# Predictions of a model fitted to DFT for possibly hypothetical materials (not simulated directly)

film of NiTiO3(10-11) [R-3] on Zn(0001) [P63/mmc] by ML-r²SCAN+rVV10 (remark: this method failed a lab check) => work of interfacial separation 0.94 J m⁻²
film of V(110) [Im-3m] on CuGaTe2(110) [I-42d] by ML-r²SCAN+rVV10 (remark: this method failed a lab check) => work of interfacial separation 2.47 J m⁻²
R-3m Bi2Se3(0001) on I-42m NiSi3P4(100), fit 2 by ML-r²SCAN+rVV10 (remark: this method failed a lab check) => work of interfacial separation 0.29 J m⁻²
film of ZrSiSe(001) [P4/nmm] on SrTa4O11(10-12) [P6322] by ML-r²SCAN+rVV10 (remark: this method failed a lab check) => work of interfacial separation 0.50 J m⁻²
film of Co2MnGe(110) [Fm-3m] on Cu2SiS3(010) [Cc] by ML-r²SCAN+rVV10 (remark: this method failed a lab check) => work of interfacial separation 1.90 J m⁻²
film of YZn(110) [Pm-3m] on La2O2Te(101) [I4/mmm], lattice match 2 by ML-r²SCAN+rVV10 (remark: this method failed a lab check) => work of interfacial separation 1.04 J m⁻²
film of TaB2(10-11) [P6/mmm] on Ta3N5(110) [Cmcm] by ML-r²SCAN+rVV10 (remark: this method failed a lab check) => work of interfacial separation 1.83 J m⁻²
film of Rh(111) [Fm-3m] on Rb2Se(110) [Fm-3m] by ML-r²SCAN+rVV10 (remark: this method failed a lab check) => work of interfacial separation 1.13 J m⁻²